All results below come from a machine-learned surrogate that estimates what the named method would give; none is a calculation or measurement. Some random noise has been added.

The ML-predicted r2SCAN functional places the interface segregation energy for S on the Si sublattice at the boundary between SiGe(110) and a film of Ni2Si (remark: an idealized interface) at -2.09 eV.
[ML-predicted r2SCAN] The work of separation (relaxed, with the impurity staying on whichever surface gives the lower energy) for Ni(111) deposited over N at a dose of 5.8e14 cm^-2 on Si3N4(0001) (α-silicon nitride structure) (remark: not checked against measurements) is 1.5 J/m².
[ML-predicted HSE06] The neutral complex binding energy for zinc-blende BAs containing Pt at an interstitial site and an interstitial Au atom as nearest neighbours is 2.3 eV.
With the ML-predicted HSE06 functional, the sequential binding energy (energy with which the preformed neutral cluster holds one further neutral interstitial) for one B atom in an interstitial position bound to a vacancy whose nearest neighbours include three Te in silicon works out to 1.9 eV.
At the ML-predicted HSE06 level, the neutral complex binding energy for the Cd-on-Ge substitution and an extra O atom between lattice sites in adjacent positions in the Ge (Fd-3m) lattice is 0.4 eV.
